Calculated results with some random noise added

We ran approximate HSE06 hybrid DFT on an oxygen divacancy in θ-Al<sub>2</sub>O<sub>3</sub> (remark: v_O–v_O(+4) has rearranged away from the named sites; v_O–v_O(+4) may not be converged) and found that its transition level ε(4+/2+) measured down from the CBM is 4.04 eV.